# A fitted model's guesses for real and hypothetical materials

Calculations on hexagonal HgCdI₂ (mercury cadmium iodide) (P6₃mc) with ML-r2SCAN+rVV10 yield a volume of 40 Å³/atom.